Calculated results with some random noise added

fluorite CaF2, complex of La in place of one Ca atom and an Y atom occupying a Ca site by approximate HSE06 => energy of the +2/+1 transition below the conduction band bottom 1.55 eV
α-quartz SiO2, nearest-neighbor pair of an O vacancy and a Ge atom occupying a Si site by approximate HSE06 (remark: the host may rearrange around Ge_Si–v_O(-2)) => transition level below conduction band (-1/-2) 0.6 eV